{"compound": "a-Ge₀.₃₅Te₀.₄₅S₀.₂", "method": "an ML model of a learned potential", "density [g/cm³]": 4.67}
{"compound": "a-Si₀.₆₁Y₀.₂₂Sr₀.₁₇O₁.₇₂", "method": "an ML model of a learned potential", "density [g/cm³]": 3.33}
{"compound": "amorphous Al53Sr33Ga14 oxide", "method": "an ML model of a learned potential", "density [g/cm³]": 3.59}
{"compound": "a-Y₀.₄₄Si₀.₃₅Ti₀.₂₁O₁.₇₈", "method": "an ML model of a learned potential", "density [g/cm³]": 4.04}
{"compound": "amorphous Si85La15 oxide", "method": "an ML model of a learned potential", "density [g/cm³]": 2.80}
{"compound": "a-Si₀.₂₇Se₀.₇₃", "method": "an ML model of a learned potential", "density [g/cm³]": 3.20}
{"compound": "a-Ga₀.₃₇Si₀.₁₈As₀.₄₅", "method": "an ML model of a learned potential", "density [g/cm³]": 4.51}
{"compound": "amorphous Ga77Mg20Ti3 oxide", "method": "an ML model of a learned potential", "density [g/cm³]": 4.05}
{"compound": "a-Al₀.₅Si₀.₂₇Y₀.₂₃O₁.₆₃₅", "method": "an ML model of a learned potential", "density [g/cm³]": 3.31}
{"compound": "a-Ge₀.₁₆Si₀.₁₁As₀.₁₇Te₀.₅₆", "method": "an ML model of a learned potential", "density [g/cm³]": 4.91}
{"compound": "a-Ga₀.₀₇Ge₀.₁₇Te₀.₇₆", "method": "an ML model of a learned potential", "density [g/cm³]": 5.36}
{"compound": "a-Si₀.₆Al₀.₂₁Y₀.₁₉O₁.₈", "method": "an ML model of a learned potential", "density [g/cm³]": 2.88}
{"compound": "a-SiAlTaOxNy (Si:Al:Ta = 67:18:15, O:N = 85:15)", "method": "an ML model of a learned potential", "density [g/cm³]": 3.27}
{"compound": "a-Ge₀.₂₃As₀.₀₉Se₀.₆₈", "method": "an ML model of a learned potential", "density [g/cm³]": 3.95}
{"compound": "amorphous Si69Ta19La12 oxide", "method": "an ML model of a learned potential", "density [g/cm³]": 3.64}
{"compound": "amorphous Si39Y39Al22 oxide", "method": "an ML model of a learned potential", "density [g/cm³]": 3.64}
{"compound": "a-Si₀.₅₄Y₀.₄₁Mg₀.₀₅O₁.₇₄₅", "method": "an ML model of a learned potential", "density [g/cm³]": 3.59}
{"compound": "a-Sr₀.₄₃Al₀.₃₃Ti₀.₁₄Si₀.₁O₁.₄₀₅", "method": "an ML model of a learned potential", "density [g/cm³]": 3.69}
{"compound": "a-Ge₀.₁₃As₀.₀₉S₀.₇₈", "method": "an ML model of a learned potential", "density [g/cm³]": 2.35}
{"compound": "a-Ge₀.₀₈Si₀.₀₈Te₀.₈₄", "method": "an ML model of a learned potential", "density [g/cm³]": 5.28}
{"compound": "amorphous As78Sc22 oxynitride with 17% N", "method": "an ML model of a learned potential", "density [g/cm³]": 3.95}
{"compound": "amorphous Si46Mg32Be22 oxide", "method": "an ML model of a learned potential", "density [g/cm³]": 2.59}
{"compound": "a-Si₀.₆₁Ta₀.₂₁Al₀.₁₈O₂.₀₁₅", "method": "an ML model of a learned potential", "density [g/cm³]": 3.28}
{"compound": "a-SiTaOxNy (Si:Ta = 61:39, O:N = 71:29)", "method": "an ML model of a learned potential", "density [g/cm³]": 4.61}
{"compound": "amorphous Si45Sr34Sc21 oxide", "method": "an ML model of a learned potential", "density [g/cm³]": 3.46}
{"compound": "a-SiLaOxNy (Si:La = 75:25, O:N = 82:18)", "method": "an ML model of a learned potential", "density [g/cm³]": 3.56}
{"compound": "a-Ge₀.₁₉Si₀.₁₁Sb₀.₂₃Te₀.₄₇", "method": "an ML model of a learned potential", "density [g/cm³]": 5.29}
{"compound": "a-SiSrOxNy (Si:Sr = 62:38, O:N = 73:27)", "method": "an ML model of a learned potential", "density [g/cm³]": 3.43}
{"compound": "a-Sb₀.₄Te₀.₄₂Se₀.₁₁S₀.₀₇", "method": "an ML model of a learned potential", "density [g/cm³]": 5.69}
{"compound": "a-Si₀.₄₂Sr₀.₃Ti₀.₂₈O₁.₇", "method": "an ML model of a learned potential", "density [g/cm³]": 3.50}
{"compound": "amorphous Ga37S63", "method": "an ML model of a learned potential", "density [g/cm³]": 3.19}
{"compound": "a-Ga₀.₁₄Ge₀.₁₃Sb₀.₁Se₀.₆₃", "method": "an ML model of a learned potential", "density [g/cm³]": 4.59}